Surrogate-model predictions

Within estimated r2SCAN+rVV10, TaB (111) on top of CdAs2O6 (10-12) (remark: this method failed a lab check: work of separation) is found to have a W_sep of 2.7 J/m2.

Bi2Ru2O7 (100) on top of YNi2 (100) was studied in estimated r2SCAN+rVV10, where its W_sep equals 5.2 J/m2.

Within estimated r2SCAN+rVV10, TaSb2 (001) on top of tetragonal ZrO2 (100) (remark: this method failed a lab check: work of separation) is found to have a W_sep of 2 J/m2.

Within estimated r2SCAN+rVV10, Cmcm HfGe2(010) on Fm-3m HoTe(100) is found to have a W_sep of 1.6 J/m2.

Within estimated r2SCAN+rVV10, RbSmO2 (10-14) on top of MnO2 (110) is found to have a W_sep of 1.4 J/m2.

Within estimated r2SCAN+rVV10, Tc (0001) on top of CaMoO4 (101) (remark: this method failed a lab check: work of separation) is found to have a W_sep of 1 J/m2.

Within estimated r2SCAN+rVV10, cubic La (111) on top of Ag (111) is found to have a W_sep of 2 J/m2.

Within estimated r2SCAN+rVV10, rhombohedral Ga2O3 (01-12) on top of GdAlO3 (100) is found to have a W_sep of 1.7 J/m2.

Within estimated r2SCAN+rVV10, TiSe (10-10) on top of TaS2 (0001) is found to have a W_sep of 0.4 J/m2.

Within estimated r2SCAN+rVV10, LuPd (100) on top of NaHoS2 (10-14) (remark: this method failed a lab check: work of separation) is found to have a W_sep of 1.5 J/m2.

Within estimated r2SCAN+rVV10, P213 CoSi(110) on I-42d AgInSe2(101) (remark: this method failed a lab check: work of separation) is found to have a W_sep of 1.2 J/m2.

Within estimated r2SCAN+rVV10, Ta3Al2C (110) on top of Cu (110) is found to have a W_sep of 4 J/m2.

Within estimated r2SCAN+rVV10, Fe4N (110) on top of FeRh (100) is found to have a W_sep of 4.6 J/m2.

Within estimated r2SCAN+rVV10, the Rh (111)–rutile-structured MgF2 (110) interface (remark: this method failed a lab check: a work of adhesion's change between two substrates) is found to have a W_sep of 0.6 J/m2.

Within estimated r2SCAN+rVV10, Fm-3m Ca(111) on P63/mmc GaS(0001) (remark: this method failed a lab check: work of separation) is found to have a W_sep of 0.9 J/m2.

MnBi (10-10) on top of Pt2B (0001) was studied in estimated r2SCAN+rVV10, where its W_sep equals 2.4 J/m2.

the Ga (010)–MnP-structured PdSi (111) interface was studied in estimated r2SCAN+rVV10 (remark: this method has passed no lab check, and failed one on pairs that react), where its W_sep equals 2 J/m2.

Within estimated r2SCAN+rVV10, CrN (100) on top of Al4CO4 (010) is found to have a W_sep of 1.4 J/m2.

Within estimated r2SCAN+rVV10, Pnma NiSi(001) on P63/mmc Nb2AlC(10-10) is found to have a W_sep of 2.7 J/m2.

FeRh (111) on top of Th (100) was studied in estimated r2SCAN+rVV10, where its W_sep equals 3.6 J/m2.

ScAlO3 (001) on top of InGaAs2 (100) [zincblende (110)] was studied in estimated r2SCAN+rVV10, where its W_sep equals 0.9 J/m2.

Within estimated r2SCAN+rVV10, LaZn5 (10-10) on top of ThN (100) is found to have a W_sep of 1.9 J/m2.

Gd2BiO2 (001) on top of FeS2 (100) was studied in estimated r2SCAN+rVV10 (remark: this method failed a lab check: work of separation), where its W_sep equals 2.7 J/m2.

Ti3SiC2 (0001) on top of Ti6Ge5 (110) was studied in estimated r2SCAN+rVV10, where its W_sep equals 4.1 J/m2.

LaB6 (111) on top of hexagonal Co (10-11) was studied in estimated r2SCAN+rVV10, where its W_sep equals 2.9 J/m2.

Within estimated r2SCAN+rVV10, MnO2 (110) on top of Ba3TiS5 (001) is found to have a W_sep of 1.4 J/m2.

CaSe (100) on top of LiF (100) was studied in estimated r2SCAN+rVV10, where its W_sep equals 0.4 J/m2.

Within estimated r2SCAN+rVV10, BaCu2S2 (101) on top of CaZn2As2 (0001) is found to have a W_sep of 0.8 J/m2.

LaRh (010) on top of PdCoO2 (0001) was studied in estimated r2SCAN+rVV10, where its W_sep equals 4.2 J/m2.

SrTiO3 (110) on top of ZrSe3 (101) was studied in estimated r2SCAN+rVV10, where its W_sep equals 0.4 J/m2.

HfN (100) on top of PdSi (111) was studied in estimated r2SCAN+rVV10, where its W_sep equals 2.3 J/m2.

Within estimated r2SCAN+rVV10, Bi2Se3 (0001) on top of SrO (100) is found to have a W_sep of 0.4 J/m2.